Values estimated by a neural network for materials that may not exist (not first-principles results)

At the ML-r2SCAN meta-GGA level, a (001) slab of TiRh4Si3 (I4/mcm) shows an electron work function of 4.36 eV.

According to ML-r2SCAN meta-GGA, AlAu/a-Al2O3 (remark: a learned potential made the glass) has an unrelaxed work of adhesion of 1.61 J/m2.

According to ML-r2SCAN+rVV10, CuAsS2 (Pnma) (remark: without LO-TO splitting) has an ω_max(Γ) of 381 cm⁻¹.

At the ML-r2SCAN+rVV10 level, C9H13Cl2N3O (P-1) shows a hole effective mass of 6.9 m_e.

According to ML-r2SCAN with HSE06's shift, amorphous Fe66Ni17P17 oxynitride with 20% N (remark: a learned potential made the glass; this method failed a lab check) has a predicted optical band gap Eg from the Tauc plot of 3.63 eV.

According to ML-HSE06 hybrid DFT, a N-on-Ga antisite defect in gallium(III) nitride (GaN) (P4_2/mnm) (remark: further charges may be stable) has a (+/0) level relative to the valence band maximum of 1.85 eV.

At the ML-r2SCAN, quasi-harmonic to first order level, Fe3Ni2 (P4/mmm) shows a mean linear thermal expansion coefficient at 300 K from r2SCAN of 12.1 10⁻⁶/K.

According to ML-r2SCAN+rVV10 with HSE06 band edges, PbF2 (111) (fluorite type) with a Zr (0001) overlayer has a barrier height ΦBn of 2.02 eV.

At the ML-r2SCAN meta-GGA level, H2Mo4O13 (P-1) shows a predicted VBM–CBM gap of 2.61 eV.

At the ML-DFT (PBEsol) level, a (110) slab of Ru3Al (Pm-3n) shows an electron work function of 4.69 eV.

At the ML-r2SCAN+rVV10 with HSE06 band edges level, Te on Mg's site in Mg2TeSiAs4 (I-4) (remark: further charges may be stable) shows a (+/0) level relative to the valence band maximum of 0.62 eV.

According to ML-r2SCAN+rVV10, amorphous Al50Ge23Sb27 (remark: a learned potential made the glass) has an E_form of -0.02 eV atom⁻¹.